gallium orthophosphate(0 1 0) surface (C2/c)
functional: ML-r²SCAN
E_vac − E_VBM: 8.65 eV

monolayer h-BN on Sn(101)
functional: ML-r2SCAN+rVV10
unrelaxed work of adhesion: 0.27 J/m^2

La0.5Bi0.5InO3/Ba0.5Sr0.5ZrO3 interface, pseudomorphic on LaInO3(001)
functional: an ML model of a dielectric-dependent hybrid+SOC
remark: this method failed a lab check
conduction band lineup (Ba0.5Sr0.5ZrO3 measured from La0.5Bi0.5InO3): 0.54 eV

SrCuSb2O5 (P1)
functional: ML-HSE
predicted bandgap: 2.25 eV

Ce2Th2Mg3HgO12 (Fdd2)
functional: ML-r²SCAN
low-frequency dielectric constant: 26.8

Ca2CuIn(01-12) surface (P-3m1)
functional: ML-r²SCAN
r²SCAN adsorption energy of F: -2.98 eV

CsKCa2As2 (P4mm), arsenic vacancy
functional: ML-r2SCAN with HSE06 band edges
remark: further charges may be stable
(0/+) thermodynamic transition level above the valence band edge: 1.91 eV

Immm V3B4(110) on top of P4_2/mnm MgF2(110)
functional: ML-r2SCAN+rVV10 with HSE06 band edges
remark: this method failed a lab check
Schottky barrier to the conduction band: 2.76 eV